1. rhombohedral ZnAlAsS (R3m): ML-r2SCAN meta-GGA optical dielectric constant 6.80
2. tetragonal Li2BaPbS4 (I-42m): ML-r2SCAN meta-GGA high-frequency dielectric constant ε∞ (r2SCAN) 5.20
3. rhombohedral Sc2HfVO6 (R3): ML-r2SCAN+U and HSE06 optical dielectric constant 4.50
4. RbAg2RhV2O8 (P-3): ML-HSE06 hybrid DFT optical dielectric constant 4.49
5. orthorhombic Cr2SnSe5 (Fddd): ML-r2SCAN and r2SCAN+rVV10 optical dielectric constant 11.4
6. tetragonal CuGaSiTe4 (I-4): ML-r2SCAN and r2SCAN+rVV10 optical dielectric constant 10.2
7. SrSc2TiS6 (C2/m): ML-r2SCAN meta-GGA optical dielectric constant 6.88
8. hexagonal Ba5(PO4)3N (P63/m): ML-r2SCAN meta-GGA optical dielectric constant 2.98
9. cubic Cs2NaCuF6 (Fm-3m): ML-r2SCAN meta-GGA optical dielectric constant 2.66
10. cubic RbSrIrH6 (F-43m): ML-r2SCAN meta-GGA optical dielectric constant 3.39
11. orthorhombic RbLi2Bi (Pmmn): ML-r2SCAN and r2SCAN+rVV10 optical dielectric constant 6.69
12. orthorhombic BaGa2O3S (Imm2): ML-r2SCANh optical dielectric constant 3.55